{"compound": "a-Nb0.71Al0.29O2.21", "method": "ML-r2SCAN+rVV10", "remark": "a learned potential made the glass", "mean coordination of the cations": 5.22}
{"compound": "amorphous titanium boron oxynitride (B/(Ti+B) = 0.06, N/(N+O) = 0.06)", "method": "ML-r2SCAN+rVV10", "remark": "a learned potential made the glass", "mean coordination of the cations": 5.46}
{"compound": "a-Hf0.68Si0.22Al0.1O1.95", "method": "ML-r2SCAN+rVV10", "remark": "a learned potential made the glass", "mean coordination of the cations": 5.63}
{"compound": "a-Ta0.59Nb0.23Ti0.18O2.41", "method": "ML-r2SCAN+rVV10", "remark": "a learned potential made the glass", "mean coordination of the cations": 5.60}